ML estimates for known or invented materials (not first-principles results)

Compound	Symmetry	Functional	Result
Ca2VFe2B6PbO18	No. 165	ML-r2SCAN+U	energy offset ΔE to the next same-spin valence band 0.071 eV
Mg3Pd4P	No. 166	ML-r2SCAN+rVV10	crystal binding energy relative to isolated atoms 4.02 eV/atom